Surrogate-model predictions

Q: What does surrogate r2SCAN+rVV10 give for CaSnO$_{3}$(010) (Pnma) on a LaScO$_{3}$(100) (Pnma) substrate?
A: The work of separation is 1.5 J m-2.

Task: estimate the surrogate r2SCAN+rVV10 result for Fm-3m HoS(100) on I-4 ZnIn2Te4(001) (remark: this method failed a lab check: work of separation).
Answer: work of separation 0.9 J m-2

Task: estimate the surrogate r2SCAN+rVV10 result for P63/m Ba4Ta2O9(0001) on P63mc GaN(0001)B.
Answer: work of separation 1.9 J m-2

Task: estimate the surrogate r2SCAN+rVV10 result for ZnGa$_{2}$O$_{4}$(100) (Fd$\bar{3}$m) on an IrP$_{3}$(100) (Im$\bar{3}$) substrate.
Answer: work of separation 1.9 J m-2

Q: What does surrogate r2SCAN+rVV10 give for Pm-3n W(111) on P63/mmc Sc2O2S(0001) (remark: this method failed a lab check: work of separation)?
A: The work of separation is 2.3 J m-2.

Q: What does surrogate r2SCAN+rVV10 give for CaO$_{2}$H$_{2}$(0001) (P$\bar{3}$m1) on a Te(10$\bar{1}$0) (P3$_{1}$21) substrate?
A: The work of separation is 0.3 J m-2.

Q: What does surrogate r2SCAN+rVV10 give for Ir$_{2}$P(111) (Fm$\bar{3}$m) on a Cu$_{2}$HgSiSe$_{4}$(010) (Pmn2$_{1}$) substrate (remark: this method failed a lab check: work of separation)?
A: The work of separation is 1.6 J m-2.

Task: estimate the surrogate r2SCAN+rVV10 result for CaZn$_{2}$P$_{2}$(10$\bar{1}$1) (P$\bar{3}$m1) on a SrS$_{2}$(100) (I4/mcm) substrate.
Answer: work of separation 0.7 J m-2

Task: estimate the surrogate r2SCAN+rVV10 result for YIr$_{2}$(100) (Fd$\bar{3}$m) on a Hf$_{5}$Te$_{4}$(110) (I4/m) substrate.
Answer: work of separation 2.4 J m-2

Q: What does surrogate r2SCAN+rVV10 give for W(110) (Im$\bar{3}$m) on a LaP(100) (Fm$\bar{3}$m) substrate (remark: this method failed a lab check: work of separation)?
A: The work of separation is 2.6 J m-2.

Q: What does surrogate r2SCAN+rVV10 give for ThP(100) (Fm$\bar{3}$m) on a K$_{2}$SiF$_{6}$(111) (Fm$\bar{3}$m) substrate (remark: this method failed a lab check: work of separation)?
A: The work of separation is 0.3 J m-2.

Task: estimate the surrogate r2SCAN+rVV10 result for Pt$_{3}$Ge$_{2}$(001) (Pnma) on a PdHg(110) (P4/mmm) substrate.
Answer: work of separation 1.7 J m-2

Q: What does surrogate r2SCAN+rVV10 give for CoGa$_{3}$(111) (P4$_{2}$/mnm) on a Bi(01$\bar{1}$5) (R$\bar{3}$m) substrate?
A: The work of separation is 1.2 J m-2.

Q: What does surrogate r2SCAN+rVV10 give for V$_{2}$B$_{3}$(111) (Cmcm) on a SrCaSi(001) (Pnma) substrate (remark: this method failed a lab check: work of separation)?
A: The work of separation is 1.9 J m-2.

Q: What does surrogate r2SCAN+rVV10 give for TeO$_{2}$(101) (P4$_{1}$2$_{1}$2) on a RbNdSe$_{2}$(10$\bar{1}$4) (R$\bar{3}$m) substrate?
A: The work of separation is 0.7 J m-2.

Q: What does surrogate r2SCAN+rVV10 give for the Al$_{3}$Sc(111)/OsO$_{2}$(101) interface (remark: this method has passed no lab check, and failed one on pairs that react)?
A: The work of separation is 3.6 J m-2.

Task: estimate the surrogate r2SCAN+rVV10 result for Pm-3m ErMg(100) on I-42m Cu2CdSnS4(001) (remark: this method failed a lab check: work of separation).
Answer: work of separation 3.7 J m-2

Q: What does surrogate r2SCAN+rVV10 give for P4/mmm TiAl(101) on F-43m BeSe(111)A (remark: this method failed a lab check: work of separation)?
A: The work of separation is 1.4 J m-2.

Task: estimate the surrogate r2SCAN+rVV10 result for Nb$_{2}$GaC(10$\bar{1}$0) (P6$_{3}$/mmc) on a CoSi$_{2}$(110) (Fm$\bar{3}$m) substrate.
Answer: work of separation 2.3 J m-2

Q: What does surrogate r2SCAN+rVV10 give for Hf$_{2}$Si(211) (I4/mcm) on a TiGa$_{3}$(001) (I4/mmm) substrate?
A: The work of separation is 3.3 J m-2.

Task: estimate the surrogate r2SCAN+rVV10 result for Nd$_{2}$O$_{2}$Se(0001) (P$\bar{3}$m1) on a PbTe(111) (Fm$\bar{3}$m) substrate.
Answer: work of separation 0.3 J m-2

Q: What does surrogate r2SCAN+rVV10 give for RuSb$_{2}$(010) (Pnnm) on an AgInSe$_{2}$(101) (I$\bar{4}$2d) substrate?
A: The work of separation is 0.9 J m-2.

Q: What does surrogate r2SCAN+rVV10 give for Mo$_{2}$B(101) (I4/mcm) on a NbPd$_{3}$(101) (I4/mmm) substrate?
A: The work of separation is 5.4 J m-2.

Q: What does surrogate r2SCAN+rVV10 give for P-1 HfZrO4(101) [baddeleyite (-101)] on R-3m NaLuS2(0001)?
A: The work of separation is 0.7 J m-2.

Q: What does surrogate r2SCAN+rVV10 give for Pm-3m Ba3SnO(110) on Fd-3m LiGa(110)?
A: The work of separation is 0.9 J m-2.

Task: estimate the surrogate r2SCAN+rVV10 result for Ba$_{2}$ZnAs$_{2}$(010) (Ibam) on a CdO(100) (Fm$\bar{3}$m) substrate.
Answer: work of separation 0.8 J m-2

Q: What does surrogate r2SCAN+rVV10 give for Im-3m Nb(110) on Pm-3m PrHg(110)?
A: The work of separation is 2.5 J m-2.

Q: What does surrogate r2SCAN+rVV10 give for Ta$_{4}$AlC$_{3}$(0001) (P6$_{3}$/mmc) on a ThN(100) (Fm$\bar{3}$m) substrate?
A: The work of separation is 2.5 J m-2.

Q: What does surrogate r2SCAN+rVV10 give for WTe$_{2}$(001) (Pmn2$_{1}$) on a HfC(100) (Fm$\bar{3}$m) substrate?
A: The work of separation is 0.6 J m-2.

Task: estimate the surrogate r2SCAN+rVV10 result for Ba$_{2}$Bi$_{2}$O$_{5}$(100) (P2$_{1}$/c) on a Rb$_{2}$TeCl$_{6}$(111) (Fm$\bar{3}$m) substrate.
Answer: work of separation 0.3 J m-2

Task: estimate the surrogate r2SCAN+rVV10 result for MoC(10$\bar{1}$1) (P$\bar{6}$m2) on a BaZnF$_{4}$(110) (Cmc2$_{1}$) substrate (remark: this method failed a lab check: work of separation).
Answer: work of separation 1.6 J m-2

Task: estimate the surrogate r2SCAN+rVV10 result for Ba$_{3}$TiS$_{5}$(001) (I4/mcm) on a Sr$_{2}$In$_{2}$O$_{5}$(100) (Ima2) substrate.
Answer: work of separation 2 J m-2